Rough figures, taken from calculations and perturbed at random

compound; symmetry; case; functional; remark; result
sapphire (aluminum(III) oxide); -; Zn–Zn defect pair (Zn_Al–Zn_Al); approximate DFT-HSE06; -; association energy (isolated defects minus complex) for Fermi level at the valence band maximum 0.23 eV
wurtzite GaN; P63mc; Ca on Ga's site next to Si on Ga's site; approximate DFT-HSE06; -; association energy (isolated defects minus complex) for neutral pair from neutral constituents 3.94 eV
hexagonal lanthanum sesquioxide; P-3m1; oxygen divacancy (V_O–V_O); approximate DFT-HSE06; a level of v_O(-1) may be missing; association energy (isolated defects minus complex) for V_O⁻² + V_O⁻¹ -> (V_O-V_O)⁻³ 0.1 eV
cubic Sc2O3; Ia-3; F on O's site next to Zr on Sc's site; approximate DFT-HSE06; -; association energy (isolated defects minus complex) for F_O⁺¹ + Zr_Sc⁰ -> (F_O-Zr_Sc)⁺¹ 0.12 eV
wurtzite zinc monoxide; -; Li–Na defect pair (Li_Zn–Na_Zn); approximate DFT-HSE06; "Li_Zn probably holds its hole too weakly here; a level of Na_Zn may be missing"; association energy (isolated defects minus complex) for Li_Zn⁻¹ + Na_Zn⁻¹ -> (Li_Zn-Na_Zn)⁻² -0.67 eV
CuAu-I ordered In0.5Ga0.5As; P-4m2; Be–vacancy defect pair (Be_Ga–V_In), ordered alloy structure; approximate DFT-HSE06; "Be_Ga–v_In(0) can rearrange into a lower defect; the host may rearrange around Be_Ga–v_In(0); Be_Ga–v_In can rearrange into a lower defect; v_In can rearrange into a lower defect"; association energy (isolated defects minus complex) for neutral pair from neutral constituents 1.34 eV
4H-SiC; P63mc; O on C's site next to a vacancy of Si; approximate DFT-HSE06; v_Si can rearrange into a lower defect; association energy (isolated defects minus complex) for neutral pair from neutral constituents 6.04 eV
zircon (ZrSiO4); -; F–Y defect pair (F_O–Y_Zr); approximate DFT-HSE06; -; association energy (isolated defects minus complex) for F_O⁺¹ + Y_Zr⁻¹ -> (F_O-Y_Zr)⁰ 0.62 eV
monoclinic hafnium(IV) oxide; P2_1/c; F–Sn defect pair (F_O–Sn_Hf); approximate DFT-HSE06; -; association energy (isolated defects minus complex) for F_O⁺¹ + Sn_Hf⁰ -> (F_O-Sn_Hf)⁺¹ -0.07 eV
α-quartz silicon(IV) oxide; -; C–Hf defect pair (C_Si–Hf_Si); approximate DFT-HSE06; C_Si–Hf_Si can rearrange into a lower defect; association energy (isolated defects minus complex) for Fermi level in the middle of the gap 0.41 eV
alpha-germanium; -; Al–Al defect pair (Al_Ge–Al_Ge); approximate DFT-HSE06; -; association energy (isolated defects minus complex) for Al_Ge⁻¹ + Al_Ge⁻¹ -> (Al_Ge-Al_Ge)⁻² -0.32 eV
tetragonal germanium(IV) oxide; -; Al–As defect pair (Al_Ge–As_Ge); approximate DFT-HSE06; -; association energy (isolated defects minus complex) for Fermi level at the conduction band minimum 0.19 eV
zinc-blende aluminium arsenide; -; aluminum–arsenic divacancy (V_Al–V_As); approximate DFT-HSE06; v_Al can rearrange into a lower defect; association energy (isolated defects minus complex) for V_Al⁻¹ + V_As⁺¹ -> (V_Al-V_As)⁰ 2.81 eV
zinc-blende Si0.5Ge0.5; -; As–As defect pair (As_Si–As_Si), ordered alloy structure; approximate DFT-HSE06; As_Si–As_Si can rearrange into a lower defect; association energy (isolated defects minus complex) for neutral pair from neutral constituents -0.73 eV
diamond (carbon); -; Be–Mg defect pair (Be_C–Mg_C); approximate DFT-HSE06; -; association energy (isolated defects minus complex) for Be_C⁻¹ + Mg_C⁻¹ -> (Be_C-Mg_C)⁻² 4.55 eV
ordered Hf0.5Zr0.5O2; Pc; C–Ga defect pair (C_O–Ga_Hf), ordered alloy structure; approximate DFT-HSE06; -; association energy (isolated defects minus complex) for C_O⁻² + Ga_Hf⁻¹ -> (C_O-Ga_Hf)⁻³ 0.26 eV